Surrogate-model predictions

Within ML-r2SCAN+rVV10, Al(111) deposited on corundum-structured In2O3(01−12) (remark: this method failed a lab check: a work of adhesion's change between two substrates) is found to have a W_sep of 2.1 J/m^2. Within ML-r2SCAN+rVV10, Pm-3m ScRh3(111) on P4/mmm MnPt(101) is found to have a W_sep of 4.3 J/m^2. a rhombohedral RbLaS2(10-14)/cubic InP(110) stack was studied in ML-r2SCAN+rVV10, where its W_sep equals 0.6 J/m^2. Within ML-r2SCAN+rVV10, AgMg(110) deposited on LaScO3(010) (remark: this method failed a lab check: a work of adhesion's change between two substrates) is found to have a W_sep of 1.5 J/m^2. Within ML-r2SCAN+rVV10, a hexagonal Ti3Se4(10-10)/orthorhombic Rh2S3(001) stack (remark: this method failed a lab check: work of separation) is found to have a W_sep of 1.8 J/m^2. Within ML-r2SCAN+rVV10, a tetragonal PrOI(001)/orthorhombic AlGaN2(100) [wurtzite (11-20)] stack is found to have a W_sep of 0.3 J/m^2. a cubic YB12(100)/cubic Nb3Pt(100) stack was studied in ML-r2SCAN+rVV10, where its W_sep equals 5.8 J/m^2. Within ML-r2SCAN+rVV10, Cmcm BaPdS2(010) on Pmc21 InGaN2(010) [wurtzite (10-10)] is found to have a W_sep of 1.6 J/m^2.